ML estimates for known or invented materials (not simulated directly).

[ML-r²SCAN] Cu3In (Pm-3m), In and Cu on each other's sites, charge: 0: energy to exchange two nearby atoms = 0.63 eV